ML estimates for known or invented materials.

RbPu(SO4)2 [P2/c], (100) surface
functional: ML-DFT-r2SCAN
IP: 3.90 eV